Estimated by a model fitted to DFT

cubic Ag(100)/tetragonal TaNi2(110) junction | estimated r²SCAN+rVV10 | work of separation W_sep 2.9 J/m^2
monoclinic Pd5B2(100)/cubic Pd(111) junction | estimated r²SCAN+rVV10 | work of separation W_sep 3.7 J/m^2
P63/mmc Ti2AlN(0001) on I41/amd Mo2N(101) | estimated r²SCAN+rVV10 | work of separation W_sep 4.7 J/m^2
hexagonal Hf(0001)/tetragonal LaOF(001) junction | estimated r²SCAN+rVV10 (remark: this method failed a lab check: work of separation) | work of separation W_sep 1.6 J/m^2
Re(0001) on PtSi(111) (MnP structure) | estimated r²SCAN+rVV10 (remark: this method has passed no lab check, and failed one on pairs that react) | work of separation W_sep 3.5 J/m^2
cubic Nb3Te(110)/orthorhombic Ba3GeO(010) junction | estimated r²SCAN+rVV10 (remark: this method failed a lab check: work of separation) | work of separation W_sep 1.6 J/m^2
hexagonal Mg(10-10)/rhombohedral GaGeTe(0001) junction | estimated r²SCAN+rVV10 (remark: this method failed a lab check: work of separation) | work of separation W_sep 0.3 J/m^2
cubic Pt(110)/orthorhombic AlInN2(100) [wurtzite (11-20)] junction | estimated r²SCAN+rVV10 (remark: this method failed a lab check: work of separation) | work of separation W_sep 2.8 J/m^2
cubic ScPt3(100)/cubic Cu3VS4(110) junction | estimated r²SCAN+rVV10 (remark: this method failed a lab check: work of separation) | work of separation W_sep 1.7 J/m^2
tetragonal CuAu(110)/hexagonal Ta2AlC(0001) junction | estimated r²SCAN+rVV10 | work of separation W_sep 4.5 J/m^2
F-43m ZnS(110) on Pnma ThSe2(100) | estimated r²SCAN+rVV10 | work of separation W_sep 0.3 J/m^2
cubic Ir(111)/hexagonal YSF(10-10) junction | estimated r²SCAN+rVV10 (remark: this method failed a lab check: work of separation) | work of separation W_sep 1.4 J/m^2